At the ML-r2SCAN meta-GGA level, Sr2ZrPt2 [C2/c] shows a width of hyperbolic range of 0.00 eV.